compound, functional, remark, ideal work of separation [J m⁻²]
cubic MgRh2O4 (111)/cubic PbS (111) stack, ML-r2SCAN+rVV10, this method failed a lab check, 2.3